Calculated results with some random noise added

4H-SiC [P63mc], Mg_Si-Ti_Si pair by approximate HSE06 -> binding energy associated with Mg_Si(+1) + Ti_Si(0) → Mg_Si–Ti_Si(+1) 0.17 eV